Crystal; Space group; Theory; Result
PdZnF4; Cmmm, no. 65; ML-hybrid DFT (HSE06); electronic permittivity 2.68
NaBO2; P2_1/c, no. 14; ML-hybrid DFT (HSE06); electronic permittivity 2.28
AlSnPO6; P312, no. 149; ML-hybrid DFT (HSE06); electronic permittivity 3.51
RaGeO3; R-3c; ML-hybrid DFT (HSE06); electronic permittivity 3.40
Th3InHg3AuS11; Cmcm, no. 63; ML-hybrid DFT (HSE06); electronic permittivity 6.67
AgInCr2O8; R3m, no. 160; ML-hybrid DFT (HSE06); electronic permittivity 3.95
MgF2; Cmcm, no. 63; ML-DFT (r2SCAN); electronic permittivity by r2SCAN 1.90
Rb5Ge2TeS6; C2/m, no. 12; ML-DFT (r2SCAN); electronic permittivity by r2SCAN 3.71